Rough figures, taken from calculations and perturbed at random

Within approximate DFT-HSE06, the Lu–Cu complex (Lu(Hf)–Cu(i)) in baddeleyite-type hafnium oxide is found to have a binding energy (positive if they attract) (Lu_Hf(-1) + Cu_i(-1) → Lu_Hf–Cu_i(-2)) of 0.16 eV.

Within approximate DFT-HSE06, the C–N complex (C(i)–N(i)) in 4H-silicon carbide (remark: N_i can rearrange into a lower defect) is found to have a binding energy (positive if they attract) (C_i(0) + N_i(-1) → C_i–N_i(-1)) of 3.09 eV.

S on O's site next to Sn on Ga's site in beta-Ga2O3 [C2/m] was studied in approximate DFT-HSE06, where its binding energy (positive if they attract) (Fermi level at the conduction band's bottom) equals -0.26 eV.

The Mn–H complex (Mn(Ga)–H(i)) in gallium nitride (GaN) was studied in approximate DFT-HSE06, where its binding energy (positive if they attract) (Mn_Ga(+1) + H_i(+1) → Mn_Ga–H_i(+2)) equals -0.28 eV.

Within approximate DFT-HSE06, the Al–Fe complex (Al(Si)–Fe(i)) in silicon (Si) is found to have a binding energy (positive if they attract) (Al_Si(-1) + Fe_i(+1) → Al_Si–Fe_i(0)) of 0.49 eV.

Within approximate DFT-HSE06, the Hf–Si complex (HfZr–SiZr) in monoclinic zirconia [#14] is found to have a binding energy (positive if they attract) (between neutral defects) of 0.34 eV.

Within approximate DFT-HSE06, the Li–Li complex (LiAl–LiAl) in aluminum nitride (AlN) (remark: the host may rearrange around Li_Al–Li_Al(0); Li_Al–Li_Al can rearrange into a lower defect) is found to have a binding energy (positive if they attract) (between neutral defects) of 0.11 eV.

The N–N complex (NO–NO) in α-alumina was studied in approximate DFT-HSE06, where its binding energy (positive if they attract) (N_O(+1) + N_O(+1) → N_O–N_O(+2)) equals 2.81 eV.